ML estimates for real and hypothetical materials (not first-principles results).

[ML-r2SCAN meta-GGA] InWIr6 (P4/mmm): E-modulus = 449 GPa
[ML-r2SCAN+rVV10] C16H8O8Th (C2/c, #15): E-modulus = 25.8 GPa
[ML-r2SCAN+rVV10] Ag2ZnTe4 (I-42m, #121): E-modulus = 29.0 GPa
[ML-r2SCAN meta-GGA] Pd2Zn11 (I-43m): E-modulus = 147 GPa
[ML-r2SCAN meta-GGA] Ti4Ga3Ni21W4 (C2, #5): E-modulus = 247 GPa
[ML-r2SCAN meta-GGA] ZrLaCoIr (F-43m, #216): E-modulus = 110 GPa
[ML-r2SCAN meta-GGA] HfY2Os (Immm, #71): E-modulus = 117 GPa
[ML-r2SCAN meta-GGA] Ti2Cr3Zn (Pm, #6): E-modulus = 160 GPa
[ML-r2SCAN meta-GGA] SrLa2Be2P4ON10 (P4bm): E-modulus = 236 GPa
[ML-r2SCAN+rVV10] Y2CdTe (Cmcm, #63): E-modulus = 82 GPa
[ML-r2SCAN+rVV10] Fr2SrO2 (Pbcn): E-modulus = 27.7 GPa
[ML-r2SCAN+rVV10] BaCaMgSbP (Cmc21, #36): E-modulus = 66 GPa
[ML-r2SCAN meta-GGA] Ti9InSi3Ru3 (Pmn21): E-modulus = 196 GPa
[ML-r2SCAN meta-GGA] La3Ho2VIn3Rh (P-4m2): E-modulus = 72 GPa
[ML-r2SCAN meta-GGA] Ca4Ag3Ge (R-3m, #166): E-modulus = 61 GPa
[ML-r2SCAN+rVV10] BaCa8Sn3Bi5As2 (Im-3m, #229): E-modulus = 58 GPa
[ML-r2SCAN meta-GGA] Y3InTe2 (P-3m1, #164): E-modulus = 75 GPa
[ML-r2SCAN meta-GGA] CaTb2ScU2Co4 (R3m, #160): E-modulus = 69 GPa
[ML-r2SCAN meta-GGA] CoNiPd2 (P-6m2, #187): E-modulus = 179 GPa
[ML-r2SCAN meta-GGA] Zr5Zn4In (P4/mmm, #123): E-modulus = 105 GPa
[ML-r2SCAN meta-GGA] ScP (Fm-3m, #225): E-modulus = 174 GPa
[ML-r2SCAN meta-GGA] Cr2MgSi3 (P4mm, #99): E-modulus = 236 GPa
[ML-r2SCAN meta-GGA] Pa19Ge5 (P-3): E-modulus = 118 GPa
[ML-r2SCAN meta-GGA] Fr3IrF7 (Cm, #8): E-modulus = 23.4 GPa